Values estimated by a neural network for real and hypothetical materials (not calculations)

B2 TiRe(100)/tetragonal YSi2(001) stack / ML-r2SCAN+rVV10 (remark: this method failed a lab check) / work of separation 5.5 J/m²
cubic ZnS(110)/tetragonal TiAlN2(001) [rock salt (100)] stack / ML-r2SCAN+rVV10 (remark: this method failed a lab check) / work of separation 1.2 J/m²